These calculated values have been blurred a little, so none is exact

crystal	space group	case	method	remark	result
GaN	-	diffusion of interstitial boron, charge state +3	approximate r2SCAN meta-GGA	-	migration barrier in the (0 0 1) plane 1.23 eV
ZnO	-	Na_Zn–Li_Zn pair	approximate HSE06 hybrid DFT	Li_Zn probably holds its hole too weakly here; a level of Na_Zn may be missing	Eb (isolated defects minus complex) for Li_Zn¹⁻ + Na_Zn¹⁻ → (Li_Zn-Na_Zn)²⁻ -0.54 eV
monoclinic ZrO2	P21/c	Ti on Zr's site next to a vacancy of O	approximate HSE06 hybrid DFT	-	Eb (isolated defects minus complex) for Ti_Zr⁰ + V_O¹⁺ → (Ti_Zr-V_O)¹⁺ 1.36 eV
corundum Al2O3	-	diffusion of interstitial molybdenum, charge state +2, unpaired electrons: 2	approximate HSE06 hybrid DFT	1 of the search's elastic bands or relaxations gave no result, which could hide a lower path	migration energy (Em) parallel to [0 0 1] 3.63 eV
monoclinic HfO2	-	W_Hf–Si_Hf pair	approximate HSE06 hybrid DFT	-	acceptor level (0/1-) above Ev 4.63 eV
α-quartz SiO2	P3221	Sn on Si's site next to interstitial F	approximate HSE06 hybrid DFT	Sn_Si–F_i can rearrange into a lower defect	acceptor level (0/1-) above Ev 1.37 eV
monoclinic Ga2O3	-	In_Ga–Al_Ga pair	approximate HSE06 hybrid DFT	-	Eb (isolated defects minus complex) for Al_Ga⁰ + In_Ga⁰ → (Al_Ga-In_Ga)⁰ 0.05 eV
zinc-blende ZnSe	F-43m	Al on Zn's site next to a vacancy of Zn	approximate HSE06 hybrid DFT	the host may rearrange around Al_Zn–v_Zn(+1)	Eb (isolated defects minus complex) for Al_Zn¹⁺ + V_Zn⁰ → (Al_Zn-V_Zn)¹⁺ 0.6 eV
zinc-blende Si0.5Ge0.5	-	Sb_Si–P_Si pair, modeled as an ordered alloy	approximate HSE06 hybrid DFT	P_Si(+1) can rearrange into a lower defect	Eb (isolated defects minus complex) for P_Si¹⁺ + Sb_Si¹⁺ + e⁻ → (P_Si-Sb_Si)¹⁺ -0.49 eV
cubic BAs	F-43m	V_B–V_As pair	approximate HSE06 hybrid DFT	v_As–v_B(-2) can rearrange into a lower defect; v_As–v_B can rearrange into a lower defect	triple acceptor level (2-/3-) above Ev 1.75 eV
MgO	-	H_i–V_O pair	approximate HSE06 hybrid DFT	the atom fills the vacancy; at or just beyond a band edge in HSE06	transition level (1+/1-) above Ev 6.85 eV
zircon-type HfSiO4	-	N_O–B_Si pair	approximate HSE06 hybrid DFT	B_Si–N_O(+4) has rearranged away from the named sites	Eb (isolated defects minus complex) for B_Si⁰ + N_O⁴⁺ → (B_Si-N_O)⁴⁺ 4.74 eV
cuprite Cu2O	-	H_i–Zn_Cu pair	approximate HSE06 hybrid DFT	the host may rearrange around H_i(-1)	Eb (isolated defects minus complex) for EF at the CBM 0.22 eV
ordered Hf0.5Zr0.5O2	Pc	W_Hf–Ga_Hf pair, modeled as an ordered alloy	approximate HSE06 hybrid DFT	a level of Ga_Hf–W_Hf may be missing	double acceptor level (1-/2-) above Ev 5.18 eV
InP	-	Zn_In–Cd_In pair	approximate HSE06 hybrid DFT	-	Eb (isolated defects minus complex) for EF at the CBM -0.19 eV
AlN	-	Zr_Al–B_Al pair	approximate HSE06 hybrid DFT	some electrons of B_Al–Zr_Al(-2) may be the host's own	double acceptor level (1-/2-) above Ev 5.6 eV
3C-SiC	-	V_Si–Al_Si pair	approximate HSE06 hybrid DFT	Al_Si–v_Si(-1) can rearrange into a lower defect; Al_Si–v_Si can rearrange into a lower defect; v_Si can rearrange into a lower defect	Eb (isolated defects minus complex) for Al_Si¹⁻ + V_Si⁰ → (Al_Si-V_Si)¹⁻ 0.29 eV
bixbyite In2O3	Ia-3	V_O–Ga_In pair	approximate HSE06 hybrid DFT	-	Eb (isolated defects minus complex) for Ga_In⁰ + V_O²⁺ → (Ga_In-V_O)²⁺ 0.3 eV
α-quartz GeO2	-	diffusion of interstitial phosphorus, charge state -1	approximate HSE06 hybrid DFT	In r2SCAN a form with the displaced host atom further from the guest, or the host further rearranged, lies up to 0.3 eV below the lowest compact form	energy barrier for three-dimensional migration 2.38 eV
GaP	-	H_i–N_P pair	approximate HSE06 hybrid DFT	-	Eb (isolated defects minus complex) for N_P⁰ + H_i⁰ → (N_P-H_i)⁰ 1.47 eV
h-BN	P6_3/mmc	N_B–C_B pair	approximate HSE06 hybrid DFT	the host may rearrange around N_B(-1)	Eb (isolated defects minus complex) for C_B⁰ + N_B¹⁻ → (C_B-N_B)¹⁻ 1.15 eV
2H-WSe2	-	H_i–H_i pair	approximate HSE06 hybrid DFT	-	Eb (isolated defects minus complex) for H_i⁰ + H_i⁰ → (H_i-H_i)⁰ 1.7 eV
Ge	-	H_i–P_Ge pair	approximate HSE06 hybrid DFT	-	Eb (isolated defects minus complex) for EF at the CBM 0.92 eV
A-type La2O3	-	V_O–N_O pair	approximate HSE06 hybrid DFT	a level of N_O–v_O may be missing	double donor level (2+/1+) above Ev 1.87 eV
ZrN	Fm-3m	Mn migration by the vacancy mechanism, rock-salt, on Zr's site, paired with a vacancy of Zr	approximate r2SCAN meta-GGA	The lowest form has the vacancy as far from the guest as the definition allows, so they may repel, and be kept together only by the definition	energy barrier for three-dimensional migration 3.52 eV
AlAs	-	O_As–O_As pair	approximate HSE06 hybrid DFT	the host may rearrange around O_As–O_As(0)	Eb (isolated defects minus complex) for neutral pair from neutral constituents 1.83 eV
wurtzite BeO	P63mc	vacancy of O next to a vacancy of O	approximate HSE06 hybrid DFT	-	acceptor level (0/1-) above Ev 8 eV
diamond cubic Si	Fd-3m	interstitial H next to interstitial O	approximate HSE06 hybrid DFT	-	Eb (isolated defects minus complex) for EF at midgap 0.12 eV
orthorhombic YF3	-	diffusion of interstitial magnesium, charge state +2	approximate HSE06 hybrid DFT	-	migration energy (Em) parallel to [0 1 0] 1.46 eV
rhombohedral TaLiO3	-	diffusion of interstitial antimony, charge state +5	approximate r2SCAN meta-GGA	-	migration barrier in the (0 0 1) plane 4.41 eV
ZrSiO4	I4_1/amd	V_Zr center	approximate HSE06 hybrid DFT	the host may rearrange around v_Zr(+1); a lower state of v_Zr(+1) may be missing; the host may rearrange around v_Zr(0)	donor level (1+/0) above Ev 1.55 eV
SrTiO3	I4/mcm	W migration by the interstitial mechanism, tetragonal, charge +6	approximate r2SCAN meta-GGA	In r2SCAN a form with the displaced host atom further from the guest, or the host further rearranged, lies up to 0.1 eV below the lowest compact form	energy barrier for three-dimensional migration 4.41 eV